Machine-learning estimates, not calculations

alpha-quartz silica, F–K complex (Fᵢ–K(Si)) | estimated HSE06 (remark: shallow levels aren't counted) | transition level (-3/-4) above Ev: 4.65 eV
monoclinic HfO2 (P21/c), Si on Hf's site next to interstitial Cr | surrogate HSE06 (remark: shallow levels aren't counted) | double acceptor level (-1/-2) above Ev: 4.97 eV